# Properties predicted by machine learning for real and hypothetical materials (not calculations)

| compound | space group | case | theory | remark | result |
|---|---|---|---|---|---|
| YSc$_{2}$As$_{3}$ | P-3m1 | - | ML-r2SCAN | - | shear modulus 60 GPa |
| P42/mnm CoGa3(100) on R-3 CaPtF6(12-32) | - | - | ML-r2SCAN+rVV10 with HSE06 band edges | this method failed a lab check | electron barrier 1.11 eV |
| PmScMo | Pbam | - | ML-r2SCAN | - | shear modulus 30.7 GPa |
| Co$_{2}$LuO$_{4}$ | I4/mmm | - | ML-r2SCAN | - | formation energy -2.04 eV per atom |
| P63/mmc WS2(0001) on Pnnm CaBr2(100), fit 3 | - | - | ML-r2SCAN+rVV10 with HSE06 band edges | - | valence offset (film less substrate) 2.89 eV |
| BaCdS$_{2}$ | Pnma | (101) surface | ML-r2SCAN | - | ionization energy 4.81 eV |
| Sr$_{2}$AlO$_{3}$F | P4/nmm | - | ML-r2SCAN+U | - | predicted band gap 4.21 eV |
| GaZrO$_{4}$ | P-1 | (4-50) surface, from the bulk band edges | ML-HSE06 | - | ionization energy 7.90 eV |
| interface of BiInO$_{3}$ with CaZr$_{0.5}$Sn$_{0.5}$O$_{3}$ (substrate: Ba$_{0.5}$Ca$_{0.5}$HfO$_{3}$(001)) | - | - | an ML model of a dielectric-dependent hybrid with spin–orbit coupling | this method failed a lab check | hole barrier from the first layer into the second 1.32 eV |
| Th$_{2}$IN$_{2}$Cl | C2 | temperature: 300 | ML-r2SCAN | - | mean lattice thermal conductivity with one isotope of each element at 300 K by the Boltzmann equation in r2SCAN 5.1 W/(m K) |
| Sc2Ti3Pb2 | I4/mmm | - | ML-r2SCAN | - | predicted band gap 0.00 eV |
| interface of Zn$_{0.8125}$Cd$_{0.1875}$S$_{0.625}$Se$_{0.375}$ with Al$_{0.9375}$Ga$_{0.0625}$Sb (substrate: In$_{0.25}$Al$_{0.75}$Sb(001)) | - | - | ML-HSE06 with spin–orbit coupling | this method failed a lab check | hole barrier from the first layer into the second -0.94 eV |
| Sr$_{7}$NiRu$_{12}$O$_{32}$ | R-3m | - | ML-r2SCAN | - | static dielectric constant 14.0 |
| Gd$_{11}$InAl$_{20}$O$_{48}$ | F222 | (310) surface | ML-r2SCAN | - | surface energy 1.72 J/m² |
| ordered Sr$_{0.75}$Ca$_{0.25}$O$_{2}$ | I4/mcm | - | ML-r2SCAN | - | formation energy -2.06 eV per atom |
| Mn | Im-3m | tantalum dissolved at low concentration | ML-r2SCAN | - | heat of solution from its element 0.01 eV |
| Ti$_{5}$Co$_{2}$Re$_{2}$N$_{10}$ | C2/m | - | ML-r2SCAN | - | shear modulus 150 GPa |
| NbAu$_{2}$(11-20)/orthorhombic BaTiO$_{3}$(010) | - | - | ML-r2SCAN+rVV10 with HSE06 band edges | this method failed a lab check | electron barrier 0.21 eV |
| FrCsIn$_{3}$Bi$_{3}$S$_{10}$ | Pnma | - | ML-r2SCAN+rVV10 | - | formation energy -0.81 eV per atom |
| R-3m RbSmO2(0001) on P-3m1 Tm2O2S(0001), fit 3 | - | - | ML-r2SCAN+rVV10 with HSE06 band edges | 4f levels left out | valence offset (film less substrate) 3.31 eV |
| FeRuIn$_{2}$ | P4/mmm | - | ML-HSE06 | - | predicted band gap 0.00 eV |
| LiGaO$_{2}$(010) with a Bi(0001) overlayer | - | - | ML-r2SCAN+rVV10 with HSE06 band edges | - | electron barrier 1.72 eV |
| SrNiIn | P-62m | - | ML-r2SCAN | - | phonon-limited resistivity at 300 K 39.3 μΩ cm |
| ZnBeS$_{2}$ | Pmm2 | (010) surface | ML-r2SCAN | - | surface energy 0.54 J/m² |